CoTa3O9 (space group P-6c2) / ML-hybrid DFT (HSE06) / predicted band gap 3.5 eV